ML estimates for known or invented materials (not first-principles results)

When ScNiGa₂ on ZnO (000-1) is calculated with ML-r²SCAN with HSE06 band edges (remark: this method failed a lab check), the barrier height ΦBp is 2.61 eV.